# Neural-network predictions for possibly hypothetical materials

[ML-rev-vdW-DF2] La2AuN3 (Cmc21): volume = 17 Å³ per atom
[ML-DFT (r2SCAN)] KPt₂Si₂ (#139): volume = 21 Å³ per atom